Estimates, from a fitted model

Columns: ML-estimated band gap [eV]; ML-estimated bulk modulus [GPa]; ML-estimated high-frequency relative permittivity; ML-estimated thermal conductivity [W/(m K)]; ML-estimated Debye θ [K]
SmNaSiO4: 6.2, 100, 3.06, 2.06, 469
Rb4CO4: 4.0, 29.7, 2.44, 0.85, 194
Al4SnSe7: 2.9, 29.2, 5.9, 1.09, 228
Ba6Lu2W3S18: 1.8, 43.5, 6.3, 0.70, 231
K0.9Cs2.1Bi2Cl9: 3.2, 13.9, 3.35, 0.300, 146
CsPbI1.7Br1.3: 2.1, 13.5, 4.64, 0.248, 110
GaO6AsBa1.9Mn0.1: 3.2, 94, 3.42, 2.47, 354
Br6Pd4Te0.1Se0.9: 1.3, 26.1, 6.6, 1.21, 146
CsZnAs: 1.2, 31.7, 8.0, 2.09, 209
Rb0.16Na0.16Ga2S3: 3.1, 37.6, 4.93, 1.73, 275
Tb2TlIn8PS14: 1.7, 56, 7.2, 0.92, 238
WS1.96Se0.04: 2.1, 58, 11.2, 90, 256
BaSiAg2Te4: 1.3, 32.2, 8.1, 0.52, 149
Cs2NaBiBr6: 2.6, 16.5, 3.68, 0.309, 136
GaAgSnS4: 2.4, 36.4, 5.8, 0.90, 230
EuHgSiSe4: 2.2, 37.1, 6.6, 0.78, 177
LiPt2OS10: 1.6, 28.9, 7.0, 3.68, 235
Rb2CuPS4 (No. 70): 2.7, 22.8, 3.90, 0.84, 204
KNaO: 3.4, 40.5, 2.77, 2.67, 369
GdTa2BO8: 4.9, 180, 4.34, 2.95, 436
SrMg3Sn2: 0.28, 41.4, 16.0, 3.03, 299
SiH4: 9.6, 3.52, 2.37, 6.9, 221
Ba2MoO5: 3.5, 64, 4.00, 1.64, 313
SrYHf4N7: 2.2, 182, 7.3, 3.54, 461
BaEu2As2: 0.8, 40.5, 9.5, 1.57, 208
CuFe1.8Co0.2O4: 1.6, 165, 6.4, 5.7, 490
Ge0.08Sn1.92S: 1.0, 36.5, 15.1, 3.75, 198
GdWN3 (No. 161): 1.5, 170, 10.2, 6.5, 379
RbLi2BiO3: 3.4, 31.5, 3.53, 1.10, 243
As0.8Ba4P3.2Ti: 1.0, 37.7, 8.0, 0.99, 225
Cs2VAgS3.4O0.6: 1.8, 19.1, 4.23, 0.54, 157
Ni2B2O5: 4.1, 161, 3.43, 9.3, 674